Surrogate-model predictions

At the surrogate HSE06 level, a Ni_i interstitial beside C on the Hf site in monoclinic HfO2 shows an energy lowering upon pairing, C_Hf(0) + Ni_i(+1) → C_Hf–Ni_i(+1) of 1.82 eV.
At the ML-estimated HSE06 level, a complex of carbon substituting for nitrogen and tungsten on the gallium site in wurtzite GaN (P63mc) (remark: shallow levels aren't counted) shows a +1/0 charge-state transition energy above the VBM of 2.55 eV.